Estimates from a network trained on simulations for real and hypothetical materials (not calculations):

We ran ML-r2SCAN on GaGe (P-1) and found that its bulk modulus is 62 GPa. When Si-site Al (Al_Si) in HfSiO4 (hafnium silicate) (I41/amd) is calculated with ML-DD-RSH-CAM (remark: further charges may be stable), the transition level above valence band (0/-1) is 1.85 eV. We ran ML-r2SCAN on potassium zinc silicide (K2ZnSi) (Cmcm) (remark: without LO-TO splitting) and found that its top optical phonon is 330 cm-1. We ran ML-r2SCAN on cerium nickel antimonide (CeNi2Sb2) (P4/nmm) and found that its energy of formation is -0.68 eV/atom. We ran ML-r2SCAN on ZrB2 on 3C-SiC(001) and found that its interface energy is 2.82 J/m². We ran ML-r²SCAN+U on Cs5AgNi2Al2O10 (Fmm2) and found that its estimated band gap is 1.11 eV. We ran ML-r²SCAN+rVV10 on a neutral S vacancy in HgMgCr6S8 (P1) (S-rich) and found that its defect formation energy is 3.00 eV. When 1L GaS supported on Pb(110) is calculated with ML-r²SCAN+rVV10, the unrelaxed work of separation is 0.28 J/m². We ran ML-r2SCAN on the (021) face of zirconium zinc carbide (Zr6ZnC4) (Cmcm) and found that its work function is 3.44 eV. When the (01-18) CaIn2As2O7 surface (R32) (from the bulk band edges) is calculated with ML-HSE06, the ionization energy is 6.77 eV. We ran ML-r²SCAN+rVV10 on Sn4ZnSeS4 (I4/m) and found that its static permittivity is 83. We ran an ML model of the study of adsorption in HSE06+D4 (starting from r²SCAN's structures) on the (10-10) surface of AuZn2Bi (P-3m1) and found that its adsorption energy of H by HSE06+D4 is 0.13 eV. When cubic CdTe(110) grown on fergusonite GdNbO4(110) is calculated with ML-r²SCAN+rVV10 with HSE06 band edges (remark: 4f levels left out), the valence offset (film less substrate) is 1.89 eV. When a tetragonal FePt(101)/orthorhombic CaSO4(001) stack is calculated with ML-r²SCAN+rVV10 with HSE06 band edges (remark: this method failed a lab check), the electron barrier is 3.87 eV. We ran ML-r²SCAN, from the Fermi surface on MgZr4Zn5 (P4/mmm) and found that its mean plasma frequency is 2.57 eV. When the (310) face of Pd-Au compound Pd4Au (I4/m) is calculated with ML-r2SCAN, the surface energy is 1.50 J/m2. We ran ML-r²SCAN+rVV10 on a Co(0001)/MgO(110) stack (remark: this method failed a lab check) and found that its work of separation is 2.00 J/m². We ran ML-r²SCAN+rVV10 on α-MoB(001) deposited on chalcopyrite AgGaTe2(101) (remark: this method failed a lab check) and found that its work of separation is 1.29 J/m². When Hf9V2Sn3W2C8 (Cm) is calculated with ML-r2SCAN, the shear modulus is 112 GPa. We ran ML-r2SCAN on the (011) AgC3O5N5 surface (P21/c) and found that its surface energy is 0.12 J/m2. When dilute-limit Ca incorporation in Al (aluminum) (P63/mmc) is calculated with ML-r2SCAN, the heat of solution from its element is 0.15 eV. We ran ML-r2SCAN on the (101) Al24TiGe5O48 surface (P2/m) and found that its ionization energy is 7.77 eV. When the neutral Se vacancy (V_Se) in Ca3AgInAs2Se2 (Cc) (in the selenium-rich limit) is calculated with ML-HSE06, the defect formation energy is 3.80 eV. When tetragonal Sn(110) deposited on cubic InP(110) is calculated with ML-r²SCAN+rVV10 (remark: this method failed a lab check), the work of separation is 0.98 J/m².